Machine-learning estimates, not calculations

With ML-estimated r²SCAN+rVV10, we obtain for an YZn(100) (Pm-3m)/BaH2(001) (Pnma) stack (remark: this method failed a lab check: work of separation) a work of interfacial separation of 1.16 J m-2.

Calculations on a Ru5Si3(010) (Pbam)/Ni2In3(01-11) (P-3m1) stack with ML-estimated r²SCAN+rVV10 yield a work of interfacial separation of 2.94 J m-2.

With ML-estimated r²SCAN+rVV10, we obtain for the Au(111)–V-ended V2AlC(0001) interface (remark: this method has passed no lab check, and failed one on pairs that react) a work of separation (WoS) of 4.22 J m-2.

Calculations on a Pd(100) (Fm-3m)/Na2S5(011) (Pnma) stack with ML-estimated r²SCAN+rVV10 (remark: this method failed a lab check: work of separation) yield a work of interfacial separation of 1.57 J m-2.